## Cd$_3$Mg$_2$TeS$_4$ [Cmc2$_1$, No. 36]
ML-DFT-HSE06 results
predicted E$_g$: 2.23 eV

## Ta3V2Bi10Sb25Se3S2 [P-1]
ML-DFT-HSE06 results
predicted E$_g$: 0.23 eV

## Ra2SrIrO6 [Fm-3m]
ML-DFT-HSE06 results
predicted E$_g$: 1.77 eV

## ScInS2 [I41/amd]
ML-DFT-HSE06 results
predicted E$_g$: 0.18 eV

## SrAlF$_5$·2H$_2$O [Imma, No. 74]
ML-DFT-HSE06 results
predicted E$_g$: 8.51 eV

## CaB$_9$N [R$\bar{3}$m, No. 166]
ML-GW (G0W0@r²SCAN) results
predicted E$_g$: 2.06 eV

## HgNa$_4$Si$_2$S$_7$ [Cc, No. 9]
ML-DFT-HSE06 results
predicted E$_g$: 3.35 eV

## As$_2$O$_8$Se$_2$ [C2/c, No. 15]
ML-HSE06+D3 results
predicted E$_g$: 3.59 eV

## CoMgCs$_2$H$_6$ [P$\bar{3}$m1, No. 164]
ML-DFT-HSE06 results
predicted E$_g$: 2.19 eV

## cadmium gallium telluride (CdGa$_2$Te$_4$) [I$\bar{4}$, No. 82]
ML-DFT-HSE06 results
predicted E$_g$: 1.92 eV

## C$_{19}$H$_{13}$ClN$_2$O$_2$ [P$\bar{1}$, No. 2]
ML-DFT-HSE06 results
predicted E$_g$: 3.08 eV

## MgBa5O6 [Pmn21]
ML-DFT-HSE06 results
predicted E$_g$: 3.61 eV

## Cu6TiGeSe8 [F-43m]
ML-DFT-HSE06 results
predicted E$_g$: 0.00 eV

## Ba$_2$GeS$_3$F$_2$ [Pnma, No. 62]
ML-DFT-HSE06 results
predicted E$_g$: 3.87 eV

## Cr$_8$Sr$_7$BaO$_{32}$ [P1, No. 1]
ML-DFT-HSE06 results
predicted E$_g$: 4.26 eV

## Ni$_3$Cu$_3$Ti$_3$ZrSe$_{12}$ [P$\bar{4}$, No. 81]
ML-DFT-HSE06 results
predicted E$_g$: 0.86 eV

## GeBi4Se7 [P-3m1]
ML-DFT-HSE06 results
predicted E$_g$: 0.82 eV

## NaMn11Te11O33(CO3) [P1]
ML-DFT-HSE06 results
predicted E$_g$: 2.55 eV

## TiMgN$_2$ [P2$_1$/c, No. 14]
ML-DFT-HSE06 results
predicted E$_g$: 2.05 eV

## Y2TeS2 [C2/m]
ML-DFT-HSE06 results
predicted E$_g$: 2.03 eV

## Mn$_2$Ni$_4$K$_2$Si$_4$O$_{15}$ [Imm2, No. 44]
ML-DFT-HSE06 results
predicted E$_g$: 3.76 eV

## Ca2Be3Te5 [Cmc21]
ML-DD-r²SCANH with spin-orbit coupling results
predicted E$_g$: 2.57 eV

## Sr2PbI6 [C2/m]
ML-DFT-HSE06 results
predicted E$_g$: 3.82 eV

## GaIn$_7$P$_8$ [P6$_4$22, No. 181]
ML-DFT-HSE06 results
predicted E$_g$: 1.26 eV